# Values estimated by a neural network for known or invented materials (not calculations)

Crystal	Space group	Theory	Remark	Maximum zone-center phonon frequency (no LO-TO splitting) [1/cm]
Ba3FeV2O9	C2/m	ML-r²SCAN+U	without LO-TO splitting	794